Estimates for ideal, clean interfaces

| formula | theory | remark | result |
|---|---|---|---|
| YZn(110)/AlAs(110) | ML-predicted r²SCAN+rVV10 | this method failed a lab check: work of separation | work of separation (WoS) 1.81 J m-2 |
| BaF2(110)/BiInO3(010) | ML-predicted r²SCAN+rVV10 | - | work of separation (WoS) 0.76 J m-2 |
| Pm-3m TiTc(100) on C2/m Sc2Si2O7(010) | ML-predicted r²SCAN+rVV10 | this method failed a lab check: work of separation | work of separation (WoS) 1.68 J m-2 |
| CoPt(001)/BiO2(111) | ML-predicted r²SCAN+rVV10 | this method failed a lab check: work of separation | work of separation (WoS) 3.51 J m-2 |
| Ni2In3(01-11)/NbAs(001) | ML-predicted r²SCAN+rVV10 | - | work of separation (WoS) 2.95 J m-2 |
| NaBr(100)/TeO2(101) | ML-predicted r²SCAN+rVV10 | - | work of separation (WoS) 0.36 J m-2 |
| Sc2Te3(001)/RbF(100) | ML-predicted r²SCAN+rVV10 | - | work of separation (WoS) 0.64 J m-2 |
| Zr3Si(110)/Rh(110) | ML-predicted r²SCAN+rVV10 | - | work of separation (WoS) 5.72 J m-2 |
| Re(0001) on LaInO3(100) (orthorhombic perovskite structure) | ML-predicted r²SCAN+rVV10 | this method failed a lab check: a work of adhesion's change between two substrates | interfacial cleavage energy 2.14 J m-2 |
| PdSb2(100)/KAs(001) | ML-predicted r²SCAN+rVV10 | this method failed a lab check: work of separation | work of separation (WoS) 0.64 J m-2 |
| KSnAs(10-10)/cubic CdS(100) | ML-predicted r²SCAN+rVV10 | - | work of separation (WoS) 0.68 J m-2 |
| Pm-3m TmIn3(111) on Fm-3m CdF2(111) | ML-predicted r²SCAN+rVV10 | this method failed a lab check: work of separation | work of separation (WoS) 1.18 J m-2 |
| HoS(100)/LaPb3(110) | ML-predicted r²SCAN+rVV10 | - | work of separation (WoS) 1.02 J m-2 |
| Ba3In2O6(001)/KI(110) | ML-predicted r²SCAN+rVV10 | - | work of separation (WoS) 0.32 J m-2 |
| Pt2Si(100)/CaZn2P2(10-11) | ML-predicted r²SCAN+rVV10 | this method failed a lab check: work of separation | work of separation (WoS) 1.58 J m-2 |
| ScTaO4(110)/ScNbO4(110) | ML-predicted r²SCAN+rVV10 | - | work of separation (WoS) 1.96 J m-2 |
| TiSi2(001) (Fddd)/CuAu3(111) | ML-predicted r²SCAN+rVV10 | - | work of separation (WoS) 2.89 J m-2 |
| ScAlN2(100) [wurtzite (11-20)]/Ba2MgWO6(111) | ML-predicted r²SCAN+rVV10 | - | work of separation (WoS) 1.71 J m-2 |
| α-W(110)/Li(110) | ML-predicted r²SCAN+rVV10 | - | work of separation (WoS) 2.36 J m-2 |
| Pd3B(001)/Na4OI2(001) | ML-predicted r²SCAN+rVV10 | this method failed a lab check: work of separation | work of separation (WoS) 0.61 J m-2 |
| Ho2O2Se(0001)/InVO4(010) | ML-predicted r²SCAN+rVV10 | - | work of separation (WoS) 1.01 J m-2 |
| Pnma Ni2Ge(100) on I4/mmm Bi2O2Se(103) | ML-predicted r²SCAN+rVV10 | this method failed a lab check: work of separation | work of separation (WoS) 1.27 J m-2 |
| Mg(10-10)/Cu2CdSiSe4(010) | ML-predicted r²SCAN+rVV10 | this method failed a lab check: work of separation | work of separation (WoS) 0.68 J m-2 |
| RuO2(100)/Pt2Ge(11-21) | ML-predicted r²SCAN+rVV10 | - | work of separation (WoS) 1.55 J m-2 |
| ZrN(100)/CsAu(110) | ML-predicted r²SCAN+rVV10 | this method failed a lab check: work of separation | work of separation (WoS) 0.8 J m-2 |
| BaNbO3(110)/Ni3Sn4(001) | ML-predicted r²SCAN+rVV10 | - | work of separation (WoS) 1.13 J m-2 |
| CuPd(110) bonded to tugarinovite-type WO2(111) | ML-predicted r²SCAN+rVV10 | this method has passed no lab check, and failed one on pairs that react | interfacial cleavage energy 1.9 J m-2 |
| Nb(100)/Zr(10-10) | ML-predicted r²SCAN+rVV10 | - | work of separation (WoS) 4.02 J m-2 |
| BaAg2(011)/Nb5Si3(101) | ML-predicted r²SCAN+rVV10 | - | work of separation (WoS) 1.76 J m-2 |
| Pt2Ge3(201)/LaH2(110) | ML-predicted r²SCAN+rVV10 | - | work of separation (WoS) 1.93 J m-2 |
| FeSn(0001)/MgTiO3(0001) | ML-predicted r²SCAN+rVV10 | this method failed a lab check: work of separation | work of separation (WoS) 0.7 J m-2 |
| Cmcm Pd3S(111) on P6/mmm YB2(10-11) | ML-predicted r²SCAN+rVV10 | - | work of separation (WoS) 3.3 J m-2 |